{"formula": "S69Ge31 glass", "xc": "ML-hybrid DFT (HSE06)", "remark": "a learned potential made the glass", "predicted Eg excluding tail states [eV]": 3.09}
{"formula": "Hf2Au on diamond(001)", "xc": "ML-r2SCAN with HSE06 band edges", "remark": "this method failed a lab check", "electron injection barrier [eV]": 4.05}
{"formula": "SbF3", "sg": "Pm-3m", "xc": "ML-DFT (r2SCAN)", "optical dielectric constant": 2.84}
{"formula": "FeNNi2", "sg": "Cmmm", "xc": "ML-DFT (r2SCAN)", "Drude plasma frequency [eV]": 3.79}